Properties predicted by machine learning for known or invented materials (not calculations)

[ML-r²SCAN+rVV10] amorphous 67.5HfO2·25.2Al2O3·7.3Lu2O3 (remark: a learned potential made the glass): Young's modulus (Y) = 148 GPa
[ML-r²SCAN+rVV10] Fr5Sr3PtBi3 in Pmn2_1: CBM effective mass = 0.212 m0
[ML-r²SCAN+rVV10] Er5Sc2In2CoBiSb5 in R-3m: G-modulus = 43.3 GPa
[ML-r²SCAN+rVV10] Ba3CaH2S3 in P4/mmm, (110) surface, from the bulk band edges: ionization potential = 4.61 eV
[ML-r2SCAN] Tl3In3As2S3O3 in Pmm2, temperature: 300: mean κ_lat at 300 K with no phonon–isotope scattering (r2SCAN phonon BTE) = 0.89 W/m-K
[ML-r2SCAN] ordered CeAgSn0.5Ge0.5 in P2_1/c, (110) surface: surface energy γ = 1.02 J m⁻²
[ML-r²SCAN with HSE06 band edges] TiAl2/AlGaN2 (0001) interface (remark: this method failed a lab check): n-SBH = 1.24 eV
[ML-r2SCAN] Cu2InBSe4 in I-4 (remark: without LO-TO splitting): maximum zone-center phonon frequency (no LO-TO splitting) = 525 cm-1